Estimates for ideal, clean interfaces

TaO₂ (100) on KLaS₂ (0001)
functional: surrogate r2SCAN+rVV10
remark: this method failed a lab check: work of separation
work of separation: 0.39 J/m²

P4/nmm LaOCl(001) on Pnma CaZrO3(010)
functional: surrogate r2SCAN+rVV10
work of separation: 0.67 J/m²

Fdd2 Au2O3(110) on P4mm PbTiO3(100)
functional: surrogate r2SCAN+rVV10
work of separation: 2.09 J/m²

CoGa₃ (111) on La₂GeI₂ (0001)
functional: surrogate r2SCAN+rVV10
remark: this method failed a lab check: work of separation
work of separation: 0.37 J/m²

AlAs (110) on KYS₂ (0001)
functional: surrogate r2SCAN+rVV10
work of separation: 0.22 J/m²

Ar (100) on GeSe (001)
functional: surrogate r2SCAN+rVV10
work of separation: 0.15 J/m²

V₃Si (110) on KLaTe₂ (101̄4)
functional: surrogate r2SCAN+rVV10
remark: this method failed a lab check: work of separation
work of separation: 1.34 J/m²

TlBiTe₂ (0001) on RbTbS₂ (0001)
functional: surrogate r2SCAN+rVV10
work of separation: 0.35 J/m²

Ti (101̄0) on tetragonal PbTiO₃ (100)
functional: surrogate r2SCAN+rVV10
remark: this method failed a lab check: work of separation
work of separation: 3.41 J/m²

Zn (0001) on ZrTe₅ (010)
functional: surrogate r2SCAN+rVV10
work of separation: 0.3 J/m²

P4/mbm Hf3Si2(110) on P6/mmm LaGa2(0001)
functional: surrogate r2SCAN+rVV10
work of separation: 3.41 J/m²

Fm-3m NiSi2(110) on Fddd Sc2S3(001)
functional: surrogate r2SCAN+rVV10
remark: this method failed a lab check: work of separation
work of separation: 0.86 J/m²

PdCu₃ (100) on AlGaN₂ (100) [wurtzite (11-20)]
functional: surrogate r2SCAN+rVV10
remark: this method failed a lab check: work of separation
work of separation: 2.09 J/m²

cubic La₂O₃ (110) on K₂Te (110)
functional: surrogate r2SCAN+rVV10
work of separation: 0.67 J/m²

hexagonal GaN (101̄0) on Nd₂O₂Se (0001)
functional: surrogate r2SCAN+rVV10
work of separation: 1.34 J/m²

Im-3m Li(110) on I4/mmm Li2CN2(101)
functional: surrogate r2SCAN+rVV10
remark: this method failed a lab check: work of separation
work of separation: 0.4 J/m²

Pm-3m NiAl(110) on P-3m1 SrZn2As2(10-11)
functional: surrogate r2SCAN+rVV10
remark: this method failed a lab check: work of separation
work of separation: 1.06 J/m²

Sc₅Ge₃ (0001) on BaMg₂P₂ (0001)
functional: surrogate r2SCAN+rVV10
remark: this method failed a lab check: work of separation
work of separation: 1.93 J/m²

Cu₂SnTe₃ (101) on LiZn (111)
functional: surrogate r2SCAN+rVV10
work of separation: 1.36 J/m²

HgPo (100) on Si (100)
functional: surrogate r2SCAN+rVV10
remark: this method failed a lab check: work of separation
work of separation: 1.47 J/m²

Ni₂Si (001) on Ti₃Al (0001)
functional: surrogate r2SCAN+rVV10
work of separation: 4.43 J/m²

PtCoO₂ (0001) on CaO (100)
functional: surrogate r2SCAN+rVV10
remark: this method failed a lab check: work of separation
work of separation: 1.94 J/m²

Bi₄Se₃ (0001) on Sr₃As₄ (010)
functional: surrogate r2SCAN+rVV10
remark: this method failed a lab check: work of separation
work of separation: 0.58 J/m²

Imm2 Cu2SnTe3(010) on Cmcm NiB(010)
functional: surrogate r2SCAN+rVV10
work of separation: 1.16 J/m²

P63/mmc Be(10-11) on Pnma CoB(210)
functional: surrogate r2SCAN+rVV10
work of separation: 4.1 J/m²

P6/mmm AlB2(10-11) on Im-3m Na(111)
functional: surrogate r2SCAN+rVV10
work of separation: 1.21 J/m²

YB₁₂ (110) on MgIn₂S₄ (100)
functional: surrogate r2SCAN+rVV10
remark: this method failed a lab check: work of separation
work of separation: 1.68 J/m²

Pm-3m NdZn(100) on Fm-3m Rb2SnCl6(100)
functional: surrogate r2SCAN+rVV10
remark: this method failed a lab check: work of separation
work of separation: 0.6 J/m²

Fm-3m BaO(100) on F-43m AlSb(110)
functional: surrogate r2SCAN+rVV10
work of separation: 0.46 J/m²

WSi₂ (110) on Na₂O (110)
functional: surrogate r2SCAN+rVV10
remark: this method failed a lab check: work of separation
work of separation: 1.53 J/m²

P4/nmm PrOI(001) on I-42m Cu2CdSnTe4(001)
functional: surrogate r2SCAN+rVV10
work of separation: 0.19 J/m²

CoSn (101̄0) on PbS (111)
functional: surrogate r2SCAN+rVV10
remark: this method failed a lab check: work of separation
work of separation: 0.89 J/m²